Estimated by a model fitted to DFT

Within ML-HSE06, a Cu atom occupying a Ga lattice site complexed with a H interstitial defect in beta-Ga₂O₃ (space group C2/m) (remark: shallow levels aren't counted) is found to have a transition level above valence band (+1/0) of 1.24 eV.

Within ML-HSE06, an As atom occupying an O lattice site complexed with a Cu interstitial defect in o-HfO₂ (space group Pca2₁) (remark: shallow levels aren't counted) is found to have a transition level above valence band (-2/-4) of 6.03 eV.